# Learned estimates of DFT results for real and hypothetical materials (not first-principles results)

Calculations on Sn-Zr-La-O-N glass (cation ratio Sn:Zr:La = 43:37:20, N/(N+O) = 0.5) with ML-r2SCAN+rVV10 (remark: a learned potential made the glass) yield a formation energy of -1.96 eV/atom.
With ML-r2SCAN+rVV10, we obtain for Si-Hf-O-N glass (cation ratio Si:Hf = 62:38, N/(N+O) = 0.43) (remark: a learned potential made the glass) a formation energy of -2.34 eV/atom.
With ML-r2SCAN+rVV10, we obtain for La-Al-Hf-O-N glass (cation ratio La:Al:Hf = 75:15:10, N/(N+O) = 0.05) (remark: a learned potential made the glass) a formation energy of -3.53 eV/atom.
Calculations on Hf–Ge–Te glass (49 at.% Hf, 8 at.% Ge and 43 at.% Te) with ML-r2SCAN+rVV10 (remark: a learned potential made the glass) yield a formation energy of -0.59 eV/atom.
With ML-r2SCAN+rVV10, we obtain for Ga–Si–P glass (15 at.% Ga, 37 at.% Si and 48 at.% P) (remark: a learned potential made the glass) a formation energy of -0.19 eV/atom.
With ML-r2SCAN, we obtain for non-crystalline Ca–Ti–La (54 at.% Ca, 25 at.% Ti and 21 at.% La) (remark: a learned potential made the glass) a formation energy of 0.21 eV/atom.
With ML-r2SCAN, we obtain for non-crystalline Fe–Zr–B–P (60 at.% Fe, 13 at.% Zr, 16 at.% B and 11 at.% P) (remark: a learned potential made the glass) a formation energy of -0.18 eV/atom.
With ML-r2SCAN+rVV10, we obtain for Ti–Te–Se–S glass (23 at.% Ti, 26 at.% Te, 47 at.% Se and 4 at.% S) (remark: a learned potential made the glass) a formation energy of -0.60 eV/atom.
Calculations on Si-Zr-Al-O-N glass (cation ratio Si:Zr:Al = 74:16:10, N/(N+O) = 0.19) with ML-r2SCAN+rVV10 (remark: a learned potential made the glass) yield a formation energy of -2.66 eV/atom.
With ML-r2SCAN+rVV10, we obtain for lanthanum aluminum oxide glass (Al/(La+Al) = 0.49) (remark: a learned potential made the glass) a formation energy of -3.51 eV/atom.
With ML-r2SCAN+rVV10, we obtain for Si:H glass (23 at.% H, 2.450 g/cm3) (remark: a learned potential made the glass) a formation energy of 0.27 eV/atom.
Calculations on Ga–Te–Se glass (11 at.% Ga, 27 at.% Te and 62 at.% Se) with ML-r2SCAN+rVV10 (remark: a learned potential made the glass) yield a formation energy of -0.11 eV/atom.
Calculations on TiBTeOx glass (Ti:B:Te = 84:14:2) with ML-r2SCAN+rVV10 (remark: a learned potential made the glass) yield a formation energy of -3.13 eV/atom.
Calculations on Si-Y-O-N glass (cation ratio Si:Y = 74:26, N/(N+O) = 0.05) with ML-r2SCAN+rVV10 (remark: a learned potential made the glass) yield a formation energy of -3.08 eV/atom.
With ML-r2SCAN+rVV10, we obtain for Hf₀.₇₄La₀.₁₈Te₀.₀₈Ox glass (remark: a learned potential made the glass) a formation energy of -3.54 eV/atom.
With ML-r2SCAN+rVV10, we obtain for Sn₀.₇₂In₀.₁₆Hf₀.₀₇Zn₀.₀₅Ox glass (remark: a learned potential made the glass) a formation energy of -1.89 eV/atom.
With ML-r2SCAN+rVV10, we obtain for amorphous Mo57Si43 oxynitride with 19% N (remark: a learned potential made the glass) a formation energy of -2.28 eV/atom.
Calculations on non-crystalline Zr–Mo (58 at.% Zr and 42 at.% Mo) with ML-r2SCAN (remark: a learned potential made the glass) yield a formation energy of 0.16 eV/atom.
With ML-r2SCAN+rVV10, we obtain for LaZrOx glass (La:Zr = 96:4) (remark: a learned potential made the glass) a formation energy of -3.65 eV/atom.
Calculations on Sr₀.₃₆In₀.₃₃Sn₀.₃₁Ox glass with ML-r2SCAN+rVV10 (remark: a learned potential made the glass) yield a formation energy of -2.18 eV/atom.
With ML-r2SCAN+rVV10, we obtain for amorphous Ga8Hf4S46Pb42 (remark: a learned potential made the glass) a formation energy of -0.56 eV/atom.
With ML-r2SCAN+rVV10, we obtain for Si₀.₄₉La₀.₂₈B₀.₁₈Zr₀.₀₅Ox glass (remark: a learned potential made the glass) a formation energy of -3.19 eV/atom.
Calculations on amorphous P78Si22 oxide with ML-r2SCAN+rVV10 (remark: a learned potential made the glass) yield a formation energy of -2.36 eV/atom.
With ML-r2SCAN, we obtain for Fe–Pt–Si–P glass (46 at.% Fe, 8 at.% Pt, 31 at.% Si and 15 at.% P) (remark: a learned potential made the glass) a formation energy of -0.11 eV/atom.